Rough figures, taken from calculations and perturbed at random

beta-Si3N4, vacancy on the N site beside Ti replacing a Si atom | approximate HSE06 | binding energy with the Fermi level at the valence band's top: 0 eV
rutile GeO2, Al_Ge-Sb_Ge pair | approximate HSE06 | binding energy for Al_Ge(-1) + Sb_Ge(+1) → Al_Ge–Sb_Ge(0): 0.18 eV
HfZrO4 [Pc], Al_Zr substitutional defect and one W atom in place of a host Hf atom side by side, an ordered alloy | approximate HSE06 | binding energy, neutral complex from neutral partners: 3.01 eV
wurtzite GaN, nearest-neighbor pair of an extra, interstitial Be atom and B in place of one Ga atom | approximate HSE06 | neutral binding energy: 1.67 eV